Approximate values from a learned model for possibly hypothetical materials (not first-principles results):

At the ML-r2SCAN+rVV10 with HSE06 band edges level, the Td-WTe$_{2}$/MoSi$_{2}$N$_{4}$ monolayer contact (remark: this method failed a lab check) shows an electron barrier of 0.9 eV.
At the ML-r2SCAN+rVV10 with HSE06 band edges level, the VTe$_{2}$/MoSSe monolayer (S side down) contact (remark: this method failed a lab check) shows an electron barrier of 0.5 eV.
According to ML-r2SCAN+rVV10 with HSE06 band edges, the RuAl(110)/MoTe$_{2}$ monolayer contact (remark: this method failed a lab check) has an electron barrier of 0.7 eV.
At the ML-r2SCAN+rVV10 with HSE06 band edges level, monolayer ZrSe2 on PdTe2 (remark: this method failed a lab check) shows an electron barrier of 0.3 eV.
At the ML-r2SCAN+rVV10 with HSE06 band edges level, monolayer WSe2 on IrTe2 (remark: this method failed a lab check) shows an electron barrier of 1.2 eV.
According to ML-r2SCAN+rVV10 with HSE06 band edges, monolayer ZrNCl on RhTe2 (remark: this method failed a lab check) has an electron barrier of 0.5 eV.
At the ML-r2SCAN+rVV10 with HSE06 band edges level, the AuIn$_{2}$(111)/Bi$_{2}$Se$_{3}$ monolayer contact (remark: this method failed a lab check) shows an electron barrier of -0.9 eV.
At the ML-r2SCAN+rVV10 with HSE06 band edges level, monolayer PdSe2 on PdBi2 (remark: this method failed a lab check) shows an electron barrier of 0.6 eV.
At the ML-r2SCAN+rVV10 with HSE06 band edges level, monolayer WSe2 on ZrN(100) (remark: this method failed a lab check) shows an electron barrier of 0.3 eV.
According to ML-r2SCAN+rVV10 with HSE06 band edges, the Zr(0001)/WSSe monolayer (S side down) contact (remark: this method failed a lab check) has an electron barrier of 0.7 eV.
At the ML-r2SCAN+rVV10 with HSE06 band edges level, monolayer GaS on graphite (remark: this method failed a lab check) shows an electron barrier of 1.0 eV.
At the ML-r2SCAN+rVV10 with HSE06 band edges level, the Ag(110)/GaTe monolayer contact (remark: this method failed a lab check) shows an electron barrier of 0.4 eV.
According to ML-r2SCAN+rVV10 with HSE06 band edges, the Sb(01$\bar{1}$2)/PdS$_{2}$ monolayer contact (remark: this method failed a lab check) has an electron barrier of 0.5 eV.
At the ML-r2SCAN+rVV10 with HSE06 band edges level, the Pd(100)/arsenene monolayer contact (remark: this method failed a lab check) shows an electron barrier of 1.0 eV.
According to ML-r2SCAN+rVV10 with HSE06 band edges, the Nb(110)/α-In$_{2}$Se$_{3}$ monolayer (tetrahedral In down) contact (remark: this method failed a lab check) has an electron barrier of 0.5 eV.
At the ML-r2SCAN+rVV10 with HSE06 band edges level, the NbN(100)/MoSi$_{2}$N$_{4}$ monolayer contact (remark: this method failed a lab check) shows an electron barrier of -0.2 eV.
According to ML-r2SCAN+rVV10 with HSE06 band edges, the Pt(110)/GaS monolayer contact (remark: this method failed a lab check) has an electron barrier of 1.0 eV.
At the ML-r2SCAN+rVV10 with HSE06 band edges level, the Zn(10$\bar{1}$0)/GaTe monolayer contact (remark: this method failed a lab check) shows an electron barrier of 0.7 eV.
According to ML-r2SCAN+rVV10 with HSE06 band edges, the TiTe$_{2}$/PbI$_{2}$ monolayer contact (remark: this method failed a lab check) has an electron barrier of 0.8 eV.
At the ML-r2SCAN+rVV10 with HSE06 band edges level, monolayer HfSe2 on RhTe2 (remark: this method failed a lab check) shows an electron barrier of 0.3 eV.
At the ML-r2SCAN+rVV10 with HSE06 band edges level, monolayer MoSe2 on CoSi2(110) (remark: this method failed a lab check) shows an electron barrier of 0.7 eV.
According to ML-r2SCAN+rVV10 with HSE06 band edges, the graphite/WSi$_{2}$N$_{4}$ monolayer contact (remark: this method failed a lab check) has an electron barrier of 1.6 eV.
At the ML-r2SCAN+rVV10 with HSE06 band edges level, monolayer GeS on TaN(100) (remark: this method failed a lab check) shows an electron barrier of 0.8 eV.
At the ML-r2SCAN+rVV10 with HSE06 band edges level, the Ti$_{3}$C$_{2}$Cl$_{2}$/BiOCl monolayer contact (remark: this method failed a lab check) shows an electron barrier of 0.0 eV.